ML estimates.

Compound & Space group & Functional & Remark & Highest zone-center phonon [cm⁻¹] \\
\hline
C₉H₁₃Cl₃N₂O & P1̄, #2 & ML-r2SCAN+rVV10 & without LO-TO splitting & 3423 \\
Ba₆Be₂GeS₁₃ & Cc, #9 & ML-r2SCAN & without LO-TO splitting & 623 \\
ZrVMg & P1̄, #2 & ML-r2SCAN & without LO-TO splitting & 300 \\
LiBa(SO₄)F & P222, #16 & ML-r2SCAN+U & without LO-TO splitting & 1161 \\
AgSn2Sb3 & Cc & ML-r2SCAN+rVV10 & without LO-TO splitting & 193 \\
BaSn2Te3 & Immm & ML-r2SCAN+rVV10 & without LO-TO splitting & 132 \\
CuSe2 & Pa-3 & ML-r2SCAN & without LO-TO splitting & 241 \\
V₃(O₂)F₁₃ & Pnma, #62 & ML-r2SCAN+U & without LO-TO splitting & 1309 \\
RbIn4Cu3Br14 & P2 & ML-r2SCAN+rVV10 & without LO-TO splitting & 240 \\
Cs₄NaAgBi₂ & C2/m, #12 & ML-r2SCAN & without LO-TO splitting & 185 \\
Zr₂Ge₃Te₅S₅ & Pmma, #51 & ML-r2SCAN+rVV10 & without LO-TO splitting & 410 \\
CeZnB5O10 & P21/c & ML-r2SCAN+U & without LO-TO splitting & 1385 \\
K₂ZrSe₃ & Cmcm, #63 & ML-r2SCAN & without LO-TO splitting & 290 \\
Na₂SrP₂O₇ & P1̄, #2 & ML-r2SCAN & without LO-TO splitting & 1184 \\
Sr3Al2O6 & R-3m & ML-r2SCAN & without LO-TO splitting & 904 \\
Mg₆Al₇O₁₆ & I4̄3d, #220 & ML-r2SCAN & without LO-TO splitting & 875 \\
RaSrDy₄O₈ & Pmc2₁, #26 & ML-PBE0 & without LO-TO splitting & 628 \\
KMgGaSe₃ & Pnma, #62 & ML-HSEsol & without LO-TO splitting & 349 \\
Ga₂Si & C2, #5 & ML-r2SCAN & without LO-TO splitting & 364 \\
GdV3O9 & P21/m & ML-r2SCANh & without LO-TO splitting & 1035 \\
Sr₄MgGe₂N₆ & Fddd, #70 & ML-r2SCAN & without LO-TO splitting & 747 \\
HfPbSe4 & C2/m & ML-r2SCAN+rVV10 & without LO-TO splitting & 217 \\
Sr₃Hf₂O₇ & P3m1, #156 & ML-r2SCANh & without LO-TO splitting & 794 \\
LiMn₃F₇ & Cmcm, #63 & ML-r2SCAN+rVV10 & without LO-TO splitting & 505 \\